# ML estimates (not calculations)

Ga3S7 (P21) by ML-r2SCAN+rVV10 -> elastic constant (C12) 12 GPa